Surrogate-model predictions

Calculations on cubic BAs (111)B on top of cubic HoN (100) with ML-r2SCAN+rVV10 yield a work of separation of 1.9 J/m².